Neural-network predictions for real and hypothetical materials:

At the ML-r2SCAN+rVV10 with HSE06 band edges level, a Te vacancy in AgGa3As2Te2 [P-4m2] (remark: further charges may be stable) shows a (1−/0) level relative to the valence band maximum of 0.4 eV. At the ML-r2SCAN with HSE06's shift level, non-crystalline Si0.6Sc0.4O1.096N0.47 (remark: a learned potential made the glass; this method failed a lab check) shows an estimated Tauc-plot optical bandgap of 4.6 eV. At the ML-r2SCAN+rVV10 with HSE06 band edges level, the Co2FeAl (100)/Li3NbO4 (100) interface (remark: this method failed a lab check) shows an n-SBH of 1.3 eV. At the ML-r2SCAN with HSE06's shift level, non-crystalline La0.62Hf0.38O1.029N0.441 (remark: a learned potential made the glass; this method failed a lab check) shows an estimated Tauc-plot optical bandgap of 3.4 eV. At the ML-RPBE level, the (0001) surface of Rh3Sn [P63/mmc] shows a RPBE Ead(OOH) of 3.6 eV. At the ML-DFT-r2SCAN level, a neutral Ta vacancy in Ta-V-Mo compound TaVMo3 [Cmcm] (Ta-rich conditions) shows an E_f of 4.0 eV. According to ML-r2SCAN with HSE06 band edges, Tl on Si's site in CdSiAs2 [I-42d] (in the growth that favours it most) (remark: further charges may be stable) has a ΔHf (EF = E_VBM + Eg/2) of 0.6 eV. At the ML-r2SCAN+rVV10 with HSE06 band edges level, a Ni atom occupying a Mg lattice site in magnesium mercury selenide MgHg2Se3 [Imm2] (remark: further charges may be stable) shows a (0/1+) level relative to the valence band maximum of 0.3 eV. At the ML-r2SCAN with HSE06 band edges level, Li on Ga's site in GaAlF6 [R-3] (remark: further charges may be stable) shows a (0/1+) level relative to the valence band maximum of 1.7 eV. According to ML-r2SCAN+rVV10, SrZnO2 (100) on top of GaSe (0001) (P63/mmc) (remark: this method failed a lab check) has a separation work of 0.4 J m⁻². At the ML-DFT-r2SCAN level, the (10-17) surface plane of sodium indium sulfide NaInS2 [R-3m] shows a specific surface energy of 0.4 J m⁻². At the ML-r2SCAN with HSE06 band edges level, La3Sn7 on GaN(0001) (remark: this method failed a lab check) shows an n-SBH of 0.9 eV. At the ML-r2SCAN with HSE06 band edges level, Se on P's site in DyP10 [Cmc21] (remark: further charges may be stable; 4f levels left out) shows a (1−/0) level relative to the valence band maximum of 1.2 eV. According to ML-DFT-r2SCAN, the Zr-Au compound ZrAu2 [P6/mmm] has an intrinsic resistivity at 300 K of 22 micro-ohm cm. According to ML-HSE06 + SOC, the junction between In0.25Ga0.75As0.125Sb0.875 and In0.625Al0.375As0.5Sb0.5, (001) orientation, at the in-plane lattice constant of GaSb (remark: this method failed a lab check) has a conduction band lineup (second layer measured from the first layer) of 0.1 eV. At the ML-r2SCAN+rVV10 level, AlB2-type YSi2 (10-11) on top of CaS (100) (remark: this method failed a lab check) shows a separation work of 0.6 J m⁻². At the ML-r2SCAN with HSE06 band edges level, a Mn atom occupying a Ca lattice site in calcium zirconium vanadium oxide CaZrV2O8 [I-4m2] (at the allowed chemical potentials that minimize its formation energy) (remark: further charges may be stable) shows a ΔHf (EF = E_VBM + Eg/2) of -0.1 eV. According to ML-r2SCAN+rVV10, C2/c SrSiO3(11-1) on Pnna GeAsSe(001) (remark: this method failed a lab check) has a separation work of 0.3 J m⁻². At the ML-DFT-r2SCAN level, the (10-11) surface plane of Zr-Zn-Cu-Rh compound Zr3Zn6CuRh4 [R-3] shows a ΔE_CO* (r2SCAN) of -1.9 eV. At the ML-HSE06 + SOC level, the junction between InxAl1−xSb (x = 0.875) and Cd0.875Mg0.125Se0.1875Te0.8125, (110) orientation, at the in-plane lattice constant of MgTe (remark: this method failed a lab check) shows a valence band lineup (first layer measured from the second layer) of 0.9 eV. According to ML-r2SCAN+U, Sr2MnO3Cl [Cm] has an electron effective mass of 2.1 m_e. According to ML-DFT-r2SCAN, amorphous Ge23Se57Ta20 (remark: a learned potential made the glass) has an ε(0) of 14. According to ML-r2SCAN+rVV10, Mg3CdZn12S16 [I-43m] has a heat of formation of -1.1 eV per atom. According to an ML model of a dielectric-dependent hybrid + SOC, the junction between CaxPb1−xHfO3 (x = 0.5) and KxNa1−xTaO3 (x = 0.5), (001) orientation, at the in-plane lattice constant of PrScO3 (remark: this method failed a lab check) has a conduction band lineup (second layer measured from the first layer) of -1.6 eV.